Machine-learning estimates, not calculations

* tetragonal InGaP2 (100) [zincblende (110)] with an orthorhombic Sb2Se3 (101) overlayer: ML-predicted r2SCAN+rVV10 work of interfacial separation 0.7 J/m²
* body-centered cubic V (100) with a hexagonal Ti (10-11) overlayer: ML-predicted r2SCAN+rVV10 work of interfacial separation 4.39 J/m²
* hexagonal Ru (10-11) with an orthorhombic Ni3B (011) overlayer: ML-predicted r2SCAN+rVV10 work of interfacial separation 4.77 J/m²
* B2 NdCd (111) with a cubic LaMg2 (111) overlayer: ML-predicted r2SCAN+rVV10 work of interfacial separation 1.8 J/m²
* I4/mcm Pt3Ge(112) on P4/mmm CoPt(001): ML-predicted r2SCAN+rVV10 work of interfacial separation 4.21 J/m²
* tetragonal Ni3P (110) with an inverse perovskite Ti3AlN (100) overlayer: ML-predicted r2SCAN+rVV10 work of interfacial separation 3.42 J/m²
* orthorhombic Cr3C2 (001) with a cubic Laves phase MgCu2 (100) overlayer: ML-predicted r2SCAN+rVV10 work of interfacial separation 3.09 J/m²
* trigonal SrMg2Bi2 (0001) with a cubic SrMg (100) overlayer: ML-predicted r2SCAN+rVV10 (remark: this method failed a lab check: work of separation) work of interfacial separation 1.09 J/m²
* Pm-3n Nb3Ge(110) on Fm-3m HfB12(110): ML-predicted r2SCAN+rVV10 work of interfacial separation 5.95 J/m²
* rhombohedral HgIn (10-14) with a cubic HoTe (100) overlayer: ML-predicted r2SCAN+rVV10 work of interfacial separation 1.12 J/m²
* Imm2 Cu2SnTe3(010) on Pnma Ca2Si(100): ML-predicted r2SCAN+rVV10 (remark: this method failed a lab check: work of separation) work of interfacial separation 1.41 J/m²
* hexagonal AlN (0001)A with a loellingite FeAs2 (001) overlayer: ML-predicted r2SCAN+rVV10 work of interfacial separation 2.29 J/m²
* monoclinic Ta2Se3 (10-1) with a cubic Mo3Ge (100) overlayer: ML-predicted r2SCAN+rVV10 work of interfacial separation 1.74 J/m²
* hexagonal Si3N4 (10-10) with an orthorhombic RuB2 (110) overlayer: ML-predicted r2SCAN+rVV10 (remark: this method failed a lab check: work of separation) work of interfacial separation 2.71 J/m²
* orthorhombic LaYO3 (001) with a cubic BeSe (110) overlayer: ML-predicted r2SCAN+rVV10 work of interfacial separation 1.59 J/m²
* pyrochlore Bi2Ru2O7 (111) with a ζ-Fe2N-type W2C (101) overlayer: ML-predicted r2SCAN+rVV10 work of interfacial separation 3.63 J/m²